Output of a DFT surrogate for possibly hypothetical materials (not simulated directly)

Cu2Ga2SeS3 in C2, Y on Cu's site by ML-r²SCAN with HSE06 band edges (remark: further charges may be stable) → (+/0) donor level above the valence band 1.5 eV
Ca8NiAg2 in C2/m by ML-r²SCAN → ΔE_f -0.1 eV/atom
melt-quenched amorphous Mg–Ag–Te–S (36 at.% Mg, 26 at.% Ag, 21 at.% Te and 17 at.% S) by ML-r²SCAN+rVV10 (remark: a learned potential made the glass) → dens. 5.1 g/cm^3
amorphous Ti47Zr33Nb20 oxide by ML-r²SCAN (remark: a learned potential made the glass) → static dielectric constant ε_0 27